1. AuCrP2S6 (P2/c), (010) surface, from the bulk band edges: ML-r2SCAN+rVV10 ionization energy 5.97 eV
2. interface of PbZrxSn1−xO3 (x = 0.75) with Ba0.5Sr0.5Zr0.75Sn0.25O3 grown on SrSnO3(001): an ML model of a dielectric-dependent hybrid + spin-orbit coupling (remark: this method failed a lab check) valence band offset Ev(first layer) − Ev(second layer) 1.28 eV
3. Sr2Ca2TcO6 (Cm): ML-r²SCAN high-frequency dielectric constant ε∞ (r2SCAN) 4.23
4. Sr3Zr2O7 (I4/mmm), gold replacing zirconium: ML-DD-RSH-CAM (remark: further charges may be stable) ε(+/0) − Ev 2.18 eV